Estimated by a model fitted to DFT

Formula  Functional  Remark  Work of separation W_sep [J/m²]
P-62m TaN(11-20) on Pbca PdSe2(001)  ML-estimated r²SCAN+rVV10  this method failed a lab check: work of separation  0.49
CdTe(110) (F-43m)/InGaP2(112) (P-4m2) [zincblende (110)]  ML-estimated r²SCAN+rVV10  -  0.52
P4/nmm AgLaOS(001) on F-43m AlP(110)  ML-estimated r²SCAN+rVV10  -  1.09
Mo2GaC(0001) (P63/mmc)/CdS(0001)A (P63mc)  ML-estimated r²SCAN+rVV10  this method failed a lab check: work of separation  2.65
Ag(111) (Fm-3m)/Hf5Ge3(0001) (P63/mcm)  ML-estimated r²SCAN+rVV10  -  2.57
TiO2(100) (rutile structure)–Ga(010) interface  ML-estimated r²SCAN+rVV10  this method failed a lab check: a work of adhesion's change between two substrates  0.53
VP(10-10) (P63/mmc)/CuTe(001) (Pmmn)  ML-estimated r²SCAN+rVV10  -  0.46
YAlO3(100) (Pnma)/LaAlO3(10-14) (R-3c)  ML-estimated r²SCAN+rVV10  -  3.99